Learned estimates of DFT results for materials that may not exist:

When the GaSb0.5As0.5/In0.625Ga0.375As0.9375Sb0.0625 heterojunction on InP(001) is calculated with ML-HSE06 + spin-orbit coupling (remark: this method failed a lab check), the conduction band lineup (In0.625Ga0.375As0.9375Sb0.0625 measured from GaAs0.5Sb0.5) is -0.55 eV.
We ran ML-HSE06 + spin-orbit coupling on the In0.25Ga0.75P0.1875Sb0.8125/AlSb heterojunction on InAs(001) (remark: this method failed a lab check) and found that its conduction band lineup (AlSb measured from In0.25Ga0.75P0.1875Sb0.8125) is 0.61 eV.
When the AlSb/In0.6875Ga0.3125As0.4375Sb0.5625 heterojunction on InAs(110) is calculated with ML-HSE06 + spin-orbit coupling (remark: this method failed a lab check), the conduction band lineup (In0.6875Ga0.3125As0.4375Sb0.5625 measured from AlSb) is -0.92 eV.
We ran ML-HSE06 + spin-orbit coupling on the AlP0.4375As0.5625/Hg0.5Zn0.4375Cd0.0625S heterojunction on ZnSe(001) (remark: this method failed a lab check) and found that its conduction band lineup (Hg0.5Zn0.4375Cd0.0625S measured from AlAs0.5625P0.4375) is -0.86 eV.
We ran ML-HSE06 + spin-orbit coupling on the GaAs/AlAs0.625N0.125Sb0.25 heterojunction on GaAs(001) (remark: this method failed a lab check) and found that its conduction band lineup (AlAs0.625N0.125Sb0.25 measured from GaAs) is 0.02 eV.
We ran ML-HSE06 + spin-orbit coupling on the In0.375Ga0.625As0.0625Sb0.9375/Ga0.875In0.125Sb heterojunction on In0.875Al0.125As(001) (remark: this method failed a lab check) and found that its conduction band lineup (In0.125Ga0.875Sb measured from In0.375Ga0.625As0.0625Sb0.9375) is 0.12 eV.
We ran ML-HSE06 + spin-orbit coupling on the Ga0.9375In0.0625As/Zn0.6875Hg0.3125S heterojunction on GaAs(001) (remark: this method failed a lab check) and found that its conduction band lineup (Hg0.3125Zn0.6875S measured from In0.0625Ga0.9375As) is -0.32 eV.
When the GaSb/In0.8125Al0.125Ga0.0625P heterojunction on GaSb(001) is calculated with ML-HSE06 + spin-orbit coupling (remark: this method failed a lab check), the conduction band lineup (In0.8125Al0.125Ga0.0625P measured from GaSb) is -0.33 eV.
When the Al0.5Ga0.5As0.625Sb0.375/GaSb0.375As0.625 heterojunction on In0.75Al0.25P(001) is calculated with ML-HSE06 + spin-orbit coupling (remark: this method failed a lab check), the conduction band lineup (GaAs0.625Sb0.375 measured from Al0.5Ga0.5As0.625Sb0.375) is -0.46 eV.
We ran ML-HSE06 + spin-orbit coupling on the In0.125Al0.875As0.625P0.375/GaAs heterojunction on In0.5625Al0.4375As(001) (remark: this method failed a lab check) and found that its conduction band lineup (GaAs measured from In0.125Al0.875As0.625P0.375) is -0.30 eV.
When AlP0.625Sb0.375/AlAs on Ge(110) is calculated with ML-HSE06 + spin-orbit coupling (remark: this method failed a lab check), the conduction band lineup (AlAs measured from AlP0.625Sb0.375) is 0.18 eV.
We ran ML-HSE06 + spin-orbit coupling on the Ga0.0625Al0.9375Sb/In0.1875Al0.3125Ga0.5As0.125Sb0.875 heterojunction on InP(001) (remark: this method failed a lab check) and found that its conduction band lineup (In0.1875Al0.3125Ga0.5As0.125Sb0.875 measured from Al0.9375Ga0.0625Sb) is 0.04 eV.
We ran ML-HSE06 + spin-orbit coupling on the Al0.9375In0.0625N/In0.0625Al0.6875Ga0.25N heterojunction on ZnO(0001) (remark: this method failed a lab check) and found that its conduction band lineup (In0.0625Al0.6875Ga0.25N measured from In0.0625Al0.9375N) is -0.37 eV.
When the Cd0.6875Zn0.3125Se/Cd0.25Mg0.75S0.6875Se0.3125 heterojunction on Zn0.625Cd0.375Se(001) is calculated with ML-HSE06 + spin-orbit coupling (remark: this method failed a lab check), the conduction band lineup (Cd0.25Mg0.75S0.6875Se0.3125 measured from Zn0.3125Cd0.6875Se) is 0.79 eV.
We ran ML-HSE06 + spin-orbit coupling on the Al0.8125Ga0.1875As0.125Sb0.875/GaAs0.3125P0.1875Sb0.5 heterojunction on InSb(001) (remark: this method failed a lab check) and found that its conduction band lineup (GaAs0.3125P0.1875Sb0.5 measured from Al0.8125Ga0.1875As0.125Sb0.875) is -0.90 eV.
When the InAs/Ga0.25Al0.75Sb heterojunction on In0.25Al0.75Sb(001) is calculated with ML-HSE06 + spin-orbit coupling (remark: this method failed a lab check), the conduction band lineup (Al0.75Ga0.25Sb measured from InAs) is 1.40 eV.